# Estimates from a network trained on simulations for real and hypothetical materials (not first-principles results)

[ML-HSE] Na2KReO4 (space group I-4): estimated VBM–CBM gap = 3.08 eV
[ML-HSE] BaPb4Se5 (space group I4/mmm): estimated VBM–CBM gap = 1.19 eV
[ML-HSE] CoPdWO6 (space group P-31c): estimated VBM–CBM gap = 2.54 eV
[ML-HSE] SrTaN3 (space group P21/m): estimated VBM–CBM gap = 2.18 eV
[ML-HSE] Ti2TeS2 (space group P21/m): estimated VBM–CBM gap = 0.00 eV
[ML-HSE] TiV2O4 (space group P4/mmm): estimated VBM–CBM gap = 1.37 eV
[ML-HSE] NaAg2BrCl2 (space group P-1): estimated VBM–CBM gap = 3.03 eV
[ML-HSE] ScSbO3 (space group Pnma): estimated VBM–CBM gap = 3.52 eV